Machine-learning estimates, not calculations

With ML-predicted r2SCAN+rVV10, we obtain for TiC(100) on a Th(111) substrate a work of separation of 2.86 J/m².
Calculations on Y₂BiO₂(101) on a ZrB₂(112̄0) substrate with ML-predicted r2SCAN+rVV10 yield a work of separation of 1.79 J/m².
With ML-predicted r2SCAN+rVV10, we obtain for Ba₂Nb₅O₉(001) on a Te(101̄0) substrate (remark: this method failed a lab check: work of separation) a work of separation of 0.94 J/m².
With ML-predicted r2SCAN+rVV10, we obtain for YH₂(111) on a ScRh₃(111) substrate a work of separation of 2.52 J/m².
Calculations on Fd-3m Pd13Te3(111) on P63/mmc NbSe2(0001) with ML-predicted r2SCAN+rVV10 yield a work of separation of 1.5 J/m².
With ML-predicted r2SCAN+rVV10, we obtain for ScSb(100) on a VRh₃(110) substrate a work of separation of 2.9 J/m².
Calculations on LiC(101) on a La₂O₂Se(011̄1) substrate with ML-predicted r2SCAN+rVV10 yield a work of separation of 0.93 J/m².
With ML-predicted r2SCAN+rVV10, we obtain for a La(111)/CaWO₄(112) (scheelite structure) stack (remark: this method failed a lab check: a work of adhesion's change between two substrates) a work of separation of 1.18 J/m².
Calculations on NiFe₂O₄(100) [spinel (110)] on a CsGeI₃(112̄0) substrate with ML-predicted r2SCAN+rVV10 yield a work of separation of 0.56 J/m².
With ML-predicted r2SCAN+rVV10, we obtain for Ni₃Si(110) on a Cs₂GeF₆(110) substrate (remark: this method failed a lab check: work of separation) a work of separation of 0.57 J/m².
Calculations on Pd₇Se₂(101̄) on a V₃Si(100) substrate with ML-predicted r2SCAN+rVV10 yield a work of separation of 4.24 J/m².
With ML-predicted r2SCAN+rVV10, we obtain for CuAu₃(100) on a Rb₂Se(111) substrate (remark: this method failed a lab check: work of separation) a work of separation of 0.66 J/m².
Calculations on LaNi₂(110) on a RuO₂(110) substrate with ML-predicted r2SCAN+rVV10 yield a work of separation of 3.7 J/m².
Calculations on Y₃Ge₄(001) on a LaAsTe(001) substrate with ML-predicted r2SCAN+rVV10 (remark: this method failed a lab check: work of separation) yield a work of separation of 1.07 J/m².
With ML-predicted r2SCAN+rVV10, we obtain for Pd(111) on a Cu₃VS₄(100) substrate (remark: this method failed a lab check: work of separation) a work of separation of 1.58 J/m².
With ML-predicted r2SCAN+rVV10, we obtain for P63/mmc Ru(0001) on Pnma YAlO3(110) (remark: this method failed a lab check: work of separation) a work of separation of 1.18 J/m².